formula, space group, case, method, remark, result
"AlSiON glass (22.6 at.% Al, 15.7 at.% Si, 55 at.% O and 6.8 at.% N)", -, -, ML-r²SCAN with HSE06's shift, a learned potential made the glass; this method failed a lab check, predicted band gap energy by the Tauc method 5.76 eV
WIn26SnP26, F-43m, (110) surface, ML-r2SCAN, -, VBM depth below vacuum 5.11 eV
Al0.0625Ga0.9375As0.875P0.125/GaAs on In0.09Ga0.91As(001), -, -, ML-HSE06 + SOC, this method failed a lab check, electron barrier from Al0.0625Ga0.9375As0.875P0.125 into GaAs -0.10 eV
CoVHf, Fd-3m, "Va(V) migration, path: the easiest", ML-r²SCAN on a learned potential's paths, -, Em 0.93 eV